Estimates, from a fitted model

Columns: ML-estimated formation enthalpy [eV/atom]; ML-estimated highest phonon frequency [cm⁻¹]; ML-estimated bulk modulus [GPa]
Fe2SiH2O5 -1.88, 2500, 89
As15Sn4 -0.03, 240, 45.0
europium monosilicide (EuSi) -0.72, 300, 54
RbInO2 -1.82, 490, 97
NiPd3 -0.04, 240, 186
ErH6NaRb2 -0.43, 1300, 23.7
As0.06P0.94H0.46O2 -1.85, 2300, 19.3
Sc6Fe23 -0.16, 330, 130
Co2S -0.32, 390, 154
zinc dihydride (ZnH2) 0.04, 1800, 23.2
SmIr -0.64, 160, 119
MgH8O4F2 -1.59, 3600, 32.6
Y2Pb2O7 -2.36, 680, 163
FeAg2SnSe4 (I-42m, tetragonal) -0.31, 240, 48.5
Fe3B2Sb2As3 -0.18, 610, 127
K6Li4Sn3Hg3Se14 -0.93, 350, 21.9